Formula  Space group  Theory  r²SCAN ΔE_ads(F) [eV]
triclinic KRhRuO4(010) surface  P-1, #2  ML-r²SCAN  -0.1